Output of a DFT surrogate for known or invented materials (not first-principles results).

ML-r2SCAN with HSE06's shift run on amorphous B₂O₃-P₂O₅-Al₂O₃-SiO₂ (30.5 mol% SiO₂, 16.1 mol% P₂O₅ and 16.1 mol% Al₂O₃, balance B₂O₃) (remark: a learned potential made the glass; this method failed a lab check) finished: predicted E_Tauc = 7.61 eV
ML-r2SCAN with hybrid band edges run on Ge₀.₈B₀.₂O₁.₉ on top of GaAs (remark: a learned potential made the glass; this method failed a lab check) finished: conduction band discontinuity (barrier for electrons) = 1.32 eV
ML-r2SCAN run on FAg₂ (P4/mmm, no. 123) finished: plasma energy ħω_p = 5.05 eV
ML-r2SCAN+rVV10 with HSE06 band edges run on bcc Cr(100)/tetragonal BaTiO₃(100) interface (remark: this method failed a lab check) finished: n-SBH = 0.25 eV
ML-HSE06 run on potassium cadmium bromide (K₂CdBr₄) (Pmn2₁, no. 31), (110) facet, from the bulk band edges finished: ionization potential (IP) = 7.00 eV
ML-r2SCAN+rVV10 with HSE06 band edges run on 1L ZrS₃ supported on ZrSiTe (remark: this method failed a lab check) finished: n-SBH = 0.29 eV
ML-r2SCAN+rVV10 run on CuAu(101) deposited on SrSnO₃(001) (remark: this method failed a lab check) finished: reversible work per unit area to separate the interface into two free surfaces = 1.27 J/m²
ML-r2SCAN+rVV10 run on 1L MoSi₂N₄ supported on PdTe₂ finished: unrelaxed interfacial cleavage energy = 0.27 J/m²
ML-PBEsol run on intermetallic LaCu₂In₂(001) (P2₁/m, no. 11) finished: vacuum work function = 3.85 eV
ML-r2SCAN run on NaDy(CO3)2 (C2/c) finished: low-frequency dielectric constant = 7.7
ML-HSE06 run on CsLiSO₃·2H₂O (Cm, no. 8) finished: electronic part of the relative permittivity (εel) = 2.32
ML-r2SCAN+rVV10 run on potassium plutonium chloride (K₃PuCl₆) (P2₁/c, no. 14) finished: predicted bandgap energy = 1.17 eV